Estimated by a model fitted to DFT

According to ML-r2SCAN+rVV10, a Nb5Te4 (100)/AgGaSe2 (101) junction (remark: this method failed a lab check: work of separation) has a work of interfacial separation of 0.29 J m⁻².

According to ML-r2SCAN+rVV10, a fcc Co (110)/Y3TaO7 (110) junction (remark: this method failed a lab check: work of separation) has a work of interfacial separation of 1.58 J m⁻².

At the ML-r2SCAN+rVV10 level, a B13C2 (0001)/Al (100) junction shows a work of interfacial separation of 3.11 J m⁻².

According to ML-r2SCAN+rVV10, the RuAl (110)/LaOBr (001) (matlockite type) interface (remark: this method failed a lab check: a work of adhesion's change between two substrates) has a work of separation (WoS) of 0.48 J m⁻².